# Learned estimates of DFT results for known or invented materials (not calculations)

Ni2Bi3 in P63/mmc by ML-r2SCAN => mean interband ε2 from 800 to 2500 nm 53.2